Estimated by a model fitted to DFT

With ML-predicted r2SCAN+rVV10, we obtain for the Zn(0001)/Mo-terminated MoB₂(0001) interface (remark: this method has passed no lab check, and failed one on pairs that react) a work of separation of 3.31 J m⁻².
With ML-predicted r2SCAN+rVV10, we obtain for orthorhombic CrSBr(001) on top of trirutile MgSb₂O₆(101) a work of separation of 0.28 J m⁻².
With ML-predicted r2SCAN+rVV10, we obtain for orthorhombic Ti₉Se₂(100) on top of cubic TaC(100) a work of separation of 3.68 J m⁻².
Calculations on cubic CaSe(100) on top of cubic AlAs(110) with ML-predicted r2SCAN+rVV10 yield a work of separation of 0.33 J m⁻².